Estimates, from a fitted model

For each compound: ML-estimated relative permittivity; ML-estimated band gap [eV]
V3S4.25Se0.75, 20 0.28
Ru7OsO16, 16 0.47
Ba6MoO22Sr4Ta4, 25 3.00
MgO4Sr3, 13 5.39
PbZr0.4Ti0.6Se3, 90 0.67
O3PSm, 12 5.18
Mg5O18Te3Zn4, 10 4.08
Al0.91In0.09N, 10 5.05
BP3Sr3, 14 1.62
CaV0.2P0.8H5O6, 7.4 4.26
La4Si3O12, 14 6.60
LaO6TaZr, 38 4.36
SrCa2TiC2O9, 23 3.73
SrMnF6, 9 3.92
AlNOZn, 9 3.96
NaVWO6, 13 2.90
Cd0.89Zn0.11As2, 17 0.97
Ca2Si2NiO7, 11 5.19
AgNaO4W, 9 3.38
LiMgV0.9As0.1O4, 9 3.34
Ba2YbCe0.018Nb0.99Cr0.01O6.04, 35 3.82
LuO3Sm, 23 5.45
Ca3As2.8Sb0.2N7, 13 3.32
Li6MoN4, 12 2.86